Properties predicted by machine learning for possibly hypothetical materials

[ML-r²SCAN with HSE06 band edges] Zn2SiS4 (C2), Zr on Si's site (remark: further charges may be stable): (+/0) thermodynamic transition level above the valence band edge = 0.34 eV
[ML-r²SCAN with HSE06 band edges] Ca3TeO6 (R-3), C on O's site (remark: further charges may be stable): (+/0) thermodynamic transition level above the valence band edge = 3.22 eV
[ML-hybrid DFT (HSE06)] olivine-type Ca₂SiS₄, substitutional lanthanum on the calcium site (remark: further charges may be stable): (+/0) thermodynamic transition level above the valence band edge = 3.51 eV
[ML-r²SCAN with HSE06 band edges] Ga₂Al₂As₂O₉ (Pbam), substitutional germanium on the arsenic site (remark: further charges may be stable): (+/0) thermodynamic transition level above the valence band edge = 1.20 eV
[ML-hybrid DFT (HSE06)] LuTaO₄ (C2/c), substitutional fluorine on the oxygen site (remark: further charges may be stable): (+/0) thermodynamic transition level above the valence band edge = 4.58 eV
[ML-hybrid DFT (HSE06)] ScAsO₄ (I4₁/a), substitutional molybdenum on the arsenic site (remark: further charges may be stable): (+/0) thermodynamic transition level above the valence band edge = 3.89 eV
[ML-hybrid DFT (HSE06)] perovskite CaHfS₃, substitutional niobium on the hafnium site (remark: further charges may be stable): (+/0) thermodynamic transition level above the valence band edge = 1.33 eV
[ML-r²SCAN+rVV10 with HSE06 band edges] SiSb₄Se₈ (F-43m), selenium antisite on the antimony site (remark: further charges may be stable): (+/0) thermodynamic transition level above the valence band edge = 0.48 eV
[ML-DD-RSH-CAM] Lu₂Zn₂O₅ (Pnma), missing oxygen atom (remark: further charges may be stable): (+/0) thermodynamic transition level above the valence band edge = 3.78 eV
[ML-DD-RSH-CAM] YZnPO (R-3m), substitutional zirconium on the yttrium site (remark: further charges may be stable): (+/0) thermodynamic transition level above the valence band edge = 1.76 eV
[ML-hybrid DFT (HSE06)] C₁₆H₂₁AlClN (P-1), missing nitrogen atom (remark: further charges may be stable): (+/0) thermodynamic transition level above the valence band edge = 0.72 eV
[ML-r²SCAN with HSE06 band edges] orthorhombic La₂TiO₅, substitutional vanadium on the titanium site (remark: further charges may be stable): (+/0) thermodynamic transition level above the valence band edge = 3.11 eV
[ML-hybrid DFT (HSE06)] PbAl₂S₄ (Cccm), sulfur antisite on the aluminum site (remark: further charges may be stable): (+/0) thermodynamic transition level above the valence band edge = 1.10 eV
[ML-hybrid DFT (HSE06)] GeSi₂ (R-3m), missing silicon atom (remark: further charges may be stable): (+/0) thermodynamic transition level above the valence band edge = 0.06 eV
[ML-hybrid DFT (HSE06)] MgCdTe2 (Pmc21), Cd on Te's site (remark: further charges may be stable): (+/0) thermodynamic transition level above the valence band edge = 1.35 eV
[ML-r²SCAN with HSE06 band edges] ordered Ba₁.₅Sr₀.₅Si (Ibam), substitutional gadolinium on the strontium site (remark: further charges may be stable; 4f levels left out): (+/0) thermodynamic transition level above the valence band edge = 0.31 eV